ML-HSE gives a Si$_{31}$C$_{33}$(11$\bar{2}$0) slab (P3m1) (from the bulk band edges) an E$_{vac}$ − E$_{VBM}$ of 6.08 eV.
ML-GGA-PBEsol gives MgSe$_2$ (Pa$\bar{3}$) a shear modulus μ of 31.9 GPa.
ML-r2SCAN+rVV10 with HSE06 band edges predicts that a film of body-centered cubic Na(111) on enargite-type Cu$_3$PSe$_4$(010) (remark: this method failed a lab check) has a Schottky barrier height for electrons of 0.34 eV.
an ML model of a dielectric-dependent hybrid + spin-orbit coupling predicts that KTaO3/Y0.5Bi0.5Sc0.75Lu0.25O3 on Ba0.5Ca0.5HfO3(001) (remark: this method failed a lab check) has a valence band offset ΔE$_v$ (positive if lower in Y$_{0.5}$Bi$_{0.5}$Sc$_{0.75}$Lu$_{0.25}$O$_3$) of -0.68 eV.
ML-r²SCAN predicts that a RhTiSi$_2$(111) slab (P2$_1$/m) has a r²SCAN ΔE$_{ads}$(Cl) of -1.66 eV.
ML-HSE gives C$_9$H$_{15}$NOSe (P$\bar{1}$) a predicted bandgap energy of 4.22 eV.
ML-r2SCAN on a learned potential's paths predicts that selenium diffusing interstitially in BeZn$_3$Se$_4$ (I$\bar{4}$2m) (path: the easiest) has a migration barrier of 0.23 eV.
ML-HSE predicts that an iron atom occupying a magnesium lattice site (FeMg) in CdHgMg$_2$S$_4$ (I$\bar{4}$2m) (remark: further charges may be stable) has a (1+/0) donor level above the valence band of 0.99 eV.
ML-r2SCAN with HSE06's shift predicts that amorphous 75SiO$_2$–20Al$_2$O$_3$–5Y$_2$O$_3$ (mol%) (remark: a learned potential made the glass; this method failed a lab check) has a predicted optical band gap (Tauc) of 6.58 eV.
ML-r²SCAN gives Cu$_2$Ge (P6/mcc) (temperature: 300) a lattice contribution to the thermal conductivity at 300 K (directional average, single isotope per element, r2SCAN + BTE) of 1.77 W/mK.
an ML model of a learned potential gives amorphous Al37La33Si30 oxide a density ρ of 4.04 g cm⁻³.
ML-r²SCAN predicts that CrZr$_3$Ti$_3$Sb$_2$ (P$\bar{6}$2m) has a shear modulus μ of 57 GPa.
ML-r²SCAN gives CaBeF4 (I41/a) a hole effective mass m$_h$* of 11.6 m₀.
ML-r2SCAN+rVV10 gives C$_5$HN$_7$ (Fdd2) an electron band mass of 5.2 m₀.
ML-GW (G0W0 from HSE06) predicts that CdAg$_2$SiS$_4$ (Pna2$_1$) has a predicted bandgap energy of 2.93 eV.
ML-r²SCAN gives an ordered PdTe$_{1.5}$Se$_{0.5}$(20$\bar{3}$) slab (C2/m) a specific surface energy of 0.30 J/m².
ML-HSE06 + spin-orbit coupling gives the junction between Ge$_{0.0625}$Si$_{0.9375}$ and Ge grown on Si$_{0.25}$Ge$_{0.75}$(001) (remark: this method failed a lab check) a valence band offset ΔE$_v$ (positive if lower in Ge) of -0.62 eV.
ML-r2SCAN+rVV10 predicts that Be$_2$MgLi$_3$P$_3$ (I4mm) has a lattice contribution to the thermal conductivity at 300 K (directional average, single isotope per element, r2SCAN + BTE) of 4.8 W/mK.
an ML model of a dielectric-dependent hybrid + spin-orbit coupling predicts that the junction between β-Ga$_{1.25}$Al$_{0.75}$O$_3$ and β-Al$_{0.75}$In$_{0.5}$Ga$_{0.75}$O$_3$ grown on β-Al$_{1.25}$In$_{0.5}$Ga$_{0.25}$O$_3$($\bar{2}$01) (remark: this method failed a lab check) has a valence band offset ΔE$_v$ (positive if lower in β-Al$_{0.75}$In$_{0.5}$Ga$_{0.75}$O$_3$) of -0.35 eV.
ML-r2SCAN+rVV10 with HSE06 band edges gives a film of rutile-type IrO$_2$(101) on cubic HfPdSn(100) (remark: this method failed a lab check) a Schottky barrier height for electrons of 0.41 eV.
ML-r²SCAN gives In$_8$FeLa$_2$ (P4/mmm) a room-temperature resistivity of 36.9 uOhm cm.
ML-r²SCAN gives YSiTe$_3$ (P$\bar{3}$1c) a bulk modulus B of 15.6 GPa.
ML-r2SCAN+rVV10 predicts that AgH$_2$BrCl$_2$ (P2$_1$/m) has an E$_f$ of -0.47 eV/atom.
ML-r2SCAN with HSE06 band edges gives an antimony atom occupying a germanium lattice site (SbGe) in ordered Ge$_{0.125}$Si$_{0.875}$ (P$\bar{4}$3m) (remark: further charges may be stable) a (1+/0) donor level above the valence band of 0.92 eV.